| Compound | Functional | Remark | φBn [eV] |
|---|---|---|---|
| 1L SnSe in contact with Zr (0001) | ML-r²SCAN+rVV10 with HSE06 band edges | this method failed a lab check | 0.84 |
| 1L TiS3 in contact with Td-MoTe2 | ML-r²SCAN+rVV10 with HSE06 band edges | this method failed a lab check | 0.35 |
| 1L MoSSe (S side down) in contact with In (001) | ML-r²SCAN+rVV10 with HSE06 band edges | this method failed a lab check | 0.26 |
| 1L ZrS2 in contact with RuAl (110) | ML-r²SCAN+rVV10 with HSE06 band edges | this method failed a lab check | 0.57 |
| 1L phosphorene in contact with AuAl2 (111) | ML-r²SCAN+rVV10 with HSE06 band edges | this method failed a lab check | 0.42 |
| 1L GaTe in contact with CoSi2 (111) | ML-r²SCAN+rVV10 with HSE06 band edges | this method failed a lab check | 1.27 |
| monolayer GaTe on Ta(100) | ML-r²SCAN+rVV10 with HSE06 band edges | this method failed a lab check | 1.23 |
| 1L MoS2 in contact with PdBi2 | ML-r²SCAN+rVV10 with HSE06 band edges | this method failed a lab check | 0.24 |
| 1L WS2 in contact with NiSi2 (111) | ML-r²SCAN+rVV10 with HSE06 band edges | this method failed a lab check | 0.75 |
| 1L PtS2 in contact with CoSi2 (110) | ML-r²SCAN+rVV10 with HSE06 band edges | this method failed a lab check | 1.10 |
| monolayer WSSe (Se side down) on Ni(111) | ML-r²SCAN+rVV10 with HSE06 band edges | this method failed a lab check | 0.95 |
| 1L SnO in contact with Mg (10-10) | ML-r²SCAN+rVV10 with HSE06 band edges | this method failed a lab check | 1.48 |
| 1L WSi2N4 in contact with Hf (0001) | ML-r²SCAN+rVV10 with HSE06 band edges | this method failed a lab check | 0.80 |
| 1L ZrS3 in contact with ZrSiSe | ML-r²SCAN+rVV10 with HSE06 band edges | this method failed a lab check | 0.29 |
| 1L MoSe2 in contact with Zr (10-10) | ML-r²SCAN+rVV10 with HSE06 band edges | this method failed a lab check | 0.84 |
| 1L MoSSe (S side down) in contact with VSe2 | ML-r²SCAN+rVV10 with HSE06 band edges | this method failed a lab check | 0.77 |
| 1L PbI2 in contact with ZrSiS | ML-r²SCAN+rVV10 with HSE06 band edges | this method failed a lab check | 0.59 |
| 1L Sb2Te3 in contact with Nb (110) | ML-r²SCAN+rVV10 with HSE06 band edges | this method failed a lab check | -0.17 |
| 1L ZrNCl in contact with Cd (10-10) | ML-r²SCAN+rVV10 with HSE06 band edges | this method failed a lab check | 0.16 |
| 1L PdSe2 in contact with NiSi2 (111) | ML-r²SCAN+rVV10 with HSE06 band edges | this method failed a lab check | 0.98 |
| 1L GaSe in contact with Ta (110) | ML-r²SCAN+rVV10 with HSE06 band edges | this method failed a lab check | 1.61 |
| 1L GeS in contact with VS2 | ML-r²SCAN+rVV10 with HSE06 band edges | this method failed a lab check | 2.09 |
| monolayer BiOI on VN(100) | ML-r²SCAN+rVV10 with HSE06 band edges | this method failed a lab check | -0.51 |
| 1L Bi2Se3 in contact with Co (10-10) | ML-r²SCAN+rVV10 with HSE06 band edges | this method failed a lab check | -0.58 |
| monolayer Sb2Te3 on Pb(110) | ML-r²SCAN+rVV10 with HSE06 band edges | this method failed a lab check | -0.25 |
| 1L PbI2 in contact with Cu (111) | ML-r²SCAN+rVV10 with HSE06 band edges | this method failed a lab check | -0.14 |
| 1L SnO in contact with Re (10-10) | ML-r²SCAN+rVV10 with HSE06 band edges | this method failed a lab check | 1.77 |
| 1L α-In2Se3 (tetrahedral In down) in contact with Cu (110) | ML-r²SCAN+rVV10 with HSE06 band edges | this method failed a lab check | 0.17 |
| 1L MoS2 in contact with Cu3Au (111) | ML-r²SCAN+rVV10 with HSE06 band edges | this method failed a lab check | 0.50 |
| 1L ZrNCl in contact with Cr (110) | ML-r²SCAN+rVV10 with HSE06 band edges | this method failed a lab check | -0.08 |
| monolayer SnSe on As(0001) | ML-r²SCAN+rVV10 with HSE06 band edges | this method failed a lab check | 1.03 |
| monolayer PdSe2 on Re(10-10) | ML-r²SCAN+rVV10 with HSE06 band edges | this method failed a lab check | 1.26 |